# Estimates from a network trained on simulations for known or invented materials

compound, symmetry, case, functional, E_vac − E_VBM [eV]
BiInS3, Cmc21, "(010) facet, from the bulk band edges", ML-r2SCAN+rVV10, 6.43
CoFeSi2O6, P21/c, "(011) facet, from the bulk band edges", ML-r2SCAN+U, 5.73
Li2MgHg22P16, C2/c, "(331) facet, from the bulk band edges", ML-HSE06, 5.04
GeSn3O5, Cmcm, "(132) facet, from the bulk band edges", ML-HSE06, 5.20